{"compound": "Ca2 Ge1 O4", "space_group": "#33", "system": "Cd_i defect", "method": "an ML model of the study of a defect (r2SCAN, against HSE06's band edges)", "remark": "further charges may be stable", "defect's formation energy in mid-gap, under the growth that favours it [eV]": 2.27}
{"compound": "ZnHfO3", "space_group": "R-3", "system": "Zn vacancy, in the growth that favours it most", "method": "ML-r2SCAN with HSE06 band edges", "remark": "further charges may be stable", "formation energy with Fermi level in mid gap [eV]": 0.98}
{"compound": "Mg2 O4 Si1", "space_group": "#62", "system": "B_Si defect", "method": "an ML model of the study of a defect (r2SCAN, against HSE06's band edges)", "remark": "further charges may be stable", "defect's formation energy in mid-gap, under the growth that favours it [eV]": 0.53}
{"compound": "Bi1 Se4 Tl2 Y1", "space_group": "#10", "system": "v_Bi defect, at the chemical potential limit most favorable to the defect", "method": "ML-r2SCAN with HSE06 band edges", "remark": "further charges may be stable", "formation energy with Fermi level in mid gap [eV]": 0.19}
{"compound": "SnGeS2", "space_group": "R3m", "system": "N on Sn's site, in the growth that favours it most", "method": "ML-r2SCAN+rVV10 with HSE06 band edges", "remark": "further charges may be stable", "formation energy with Fermi level in mid gap [eV]": 2.03}
{"compound": "O2 Se3 Te3 Zn8", "space_group": "#215", "system": "N_O defect, at the chemical potential limit most favorable to the defect", "method": "ML-r2SCAN+rVV10 with HSE06 band edges", "remark": "further charges may be stable", "formation energy with Fermi level in mid gap [eV]": 1.33}
{"compound": "Sc2 Se3", "space_group": "#12", "system": "Ce_Sc defect, at the chemical potential limit most favorable to the defect", "method": "ML-r2SCAN with HSE06 band edges", "remark": "further charges may be stable", "formation energy with Fermi level in mid gap [eV]": 0.65}
{"compound": "Al1 Be2 Cu1 S4", "space_group": "#31", "system": "F_S defect", "method": "an ML model of the study of a defect (r2SCAN, against HSE06's band edges)", "remark": "further charges may be stable", "defect's formation energy in mid-gap, under the growth that favours it [eV]": 2.32}
{"compound": "O2 Te1", "space_group": "#92", "system": "Ge_Te defect, at the chemical potential limit most favorable to the defect", "method": "ML-r2SCAN with HSE06 band edges", "remark": "further charges may be stable", "formation energy with Fermi level in mid gap [eV]": 2.28}
{"compound": "Al1 Rh1 Se3", "space_group": "#160", "system": "Se_Al defect, at the chemical potential limit most favorable to the defect", "method": "ML-r2SCAN+rVV10 with HSE06 band edges", "remark": "further charges may be stable", "formation energy with Fermi level in mid gap [eV]": 1.32}
{"compound": "Ba1 Ge1 Te3", "space_group": "#146", "system": "N_Ge defect", "method": "an ML model of the study of a defect (r2SCAN, against HSE06's band edges)", "remark": "further charges may be stable", "defect's formation energy in mid-gap, under the growth that favours it [eV]": 3.03}
{"compound": "Be4 Cd1 Te5", "space_group": "#119", "system": "Li_Be defect", "method": "an ML model of the study of a defect (r2SCAN+rVV10, against HSE06's band edges)", "remark": "further charges may be stable", "defect's formation energy in mid-gap, under the growth that favours it [eV]": -0.54}
{"compound": "Fr2 Pd3 S4", "space_group": "#69", "system": "C_i defect", "method": "an ML model of the study of a defect (r2SCAN, against HSE06's band edges, with one trapped carrier's self-interaction removed)", "remark": "further charges may be stable", "defect's formation energy in mid-gap, under the growth that favours it [eV]": 3.76}
{"compound": "Mo1 O3", "space_group": "#33", "system": "W_Mo defect, at the chemical potential limit most favorable to the defect", "method": "ML-r2SCAN with HSE06 band edges", "remark": "further charges may be stable", "formation energy with Fermi level in mid gap [eV]": 0.34}
{"compound": "O4 Sr1 W1", "space_group": "#88", "system": "W_Sr defect, at the chemical potential limit most favorable to the defect", "method": "ML-r2SCAN with HSE06 band edges", "remark": "further charges may be stable", "formation energy with Fermi level in mid gap [eV]": 2.65}